# Approximate values from a learned model for known or invented materials (not first-principles results)

- NaCl-type sodium iodide (110) grown on cubic aluminum arsenide (110): ML-r²SCAN+rVV10 with HSE06 band edges valence band discontinuity ΔE_v (positive if higher in the film) -1.52 eV
- P4/mbm KAlF4(001) on F-43m GaSb(111)B, fit 3: ML-r²SCAN+rVV10 with HSE06 band edges valence band discontinuity ΔE_v (positive if higher in the film) -5.38 eV
- Pmn21 Cu2ZnSiS4(010) on Pm-3m CsPbF3(110): ML-r²SCAN+rVV10 with HSE06 band edges valence band discontinuity ΔE_v (positive if higher in the film) 0.10 eV
- α-NaFeO2-type potassium bismuth sulfide (10-11) grown on cubic germanium(111): ML-r²SCAN+rVV10 with HSE06 band edges valence band discontinuity ΔE_v (positive if higher in the film) -1.83 eV
- cubic strontium chloride (111) grown on orthorhombic phosphorus(010): ML-r²SCAN+rVV10 with HSE06 band edges valence band discontinuity ΔE_v (positive if higher in the film) -3.48 eV
- trigonal hafnium disulfide (0001) grown on tetragonal copper gallium sulfide (110): ML-r²SCAN+rVV10 with HSE06 band edges valence band discontinuity ΔE_v (positive if higher in the film) -0.86 eV
- tetragonal lanthanum copper oxysulfide (101) grown on orthorhombic Ag2GeS3(100): ML-r²SCAN+rVV10 with HSE06 band edges valence band discontinuity ΔE_v (positive if higher in the film) 0.86 eV
- Fm-3m BaO(100) on Fm-3m Rb2Se(111): ML-r²SCAN+rVV10 with HSE06 band edges valence band discontinuity ΔE_v (positive if higher in the film) -0.08 eV
- trigonal hafnium disulfide (0001) grown on cubic indium phosphide (110): ML-r²SCAN+rVV10 with HSE06 band edges valence band discontinuity ΔE_v (positive if higher in the film) -1.13 eV
- R-3m KTbS2(10-14) on F-43m InAs(110): ML-r²SCAN+rVV10 with HSE06 band edges (remark: 4f levels left out) valence band discontinuity ΔE_v (positive if higher in the film) -1.29 eV
- Fm-3m CeO2(111) on Ia-3 Mg3P2(110): ML-r²SCAN+rVV10 with HSE06 band edges valence band discontinuity ΔE_v (positive if higher in the film) -2.05 eV
- monoclinic zinc metavanadate (001) grown on orthorhombic ScAlN2(010) [wurtzite (10-10)]: ML-r²SCAN+rVV10 with HSE06 band edges valence band discontinuity ΔE_v (positive if higher in the film) -1.65 eV
- R-3m RbErO2(10-14) on R-3m MgB9N(10-11): ML-r²SCAN+rVV10 with HSE06 band edges (remark: 4f levels left out) valence band discontinuity ΔE_v (positive if higher in the film) -2.18 eV
- Cmcm DyCl3(001) on P63/mmc WSe2(0001): ML-r²SCAN+rVV10 with HSE06 band edges (remark: 4f levels left out) valence band discontinuity ΔE_v (positive if higher in the film) -3.55 eV
- P63/mmc GaS(0001) on P63/mmc WSe2(0001), fit 2: ML-r²SCAN+rVV10 with HSE06 band edges valence band discontinuity ΔE_v (positive if higher in the film) -1.02 eV
- I4/mmm SnF4(001) on Pnma InSbS3(001): ML-r²SCAN+rVV10 with HSE06 band edges valence band discontinuity ΔE_v (positive if higher in the film) -5.02 eV
- monoclinic PrCuS2(001) grown on orthorhombic antimony selenide (100): ML-r²SCAN+rVV10 with HSE06 band edges (remark: 4f levels left out) valence band discontinuity ΔE_v (positive if higher in the film) 0.22 eV
- Fm-3m LiCl(100) on I4/mmm Sr2TiO4(001): ML-r²SCAN+rVV10 with HSE06 band edges valence band discontinuity ΔE_v (positive if higher in the film) -1.11 eV
- tetragonal manganese(II) fluoride (110) grown on orthorhombic bismuth niobate (110): ML-r²SCAN+rVV10 with HSE06 band edges valence band discontinuity ΔE_v (positive if higher in the film) 0.96 eV
- orthorhombic Bi2TeO6(110) grown on trigonal zirconium disulfide (0001): ML-r²SCAN+rVV10 with HSE06 band edges valence band discontinuity ΔE_v (positive if higher in the film) -0.41 eV
- cubic germanium telluride (111) grown on orthorhombic strontium hafnate (001): ML-r²SCAN+rVV10 with HSE06 band edges valence band discontinuity ΔE_v (positive if higher in the film) 3.92 eV
- cubic beryllium sulfide (110) grown on cubic copper(I) chloride (110): ML-r²SCAN+rVV10 with HSE06 band edges valence band discontinuity ΔE_v (positive if higher in the film) -1.12 eV
- kesterite-type CZTS(100) grown on orthorhombic Li2PdO2(011): ML-r²SCAN+rVV10 with HSE06 band edges valence band discontinuity ΔE_v (positive if higher in the film) 0.09 eV
- Fm-3m MgSe(100) on F-43m HoNiSb(100): ML-r²SCAN+rVV10 with HSE06 band edges (remark: 4f levels left out) valence band discontinuity ΔE_v (positive if higher in the film) -2.16 eV